SnTi3O8 [Immm, no. 71], Sc_Ti / an ML model of the study of a defect (r2SCAN, against HSE06's band edges) (remark: further charges may be stable) / E_form (mid-gap Fermi level, growth conditions favoring the defect): 0.4 eV
In0.1875Ga0.8125As0.25Sb0.75/Al0.875Ga0.125As0.625Sb0.375 heterojunction, (001) orientation, at the in-plane lattice constant of InP / ML-HSE06 + spin-orbit coupling (remark: this method failed a lab check) / valence band offset ΔE_v (positive if lower in Al0.875Ga0.125As0.625Sb0.375): 0.8 eV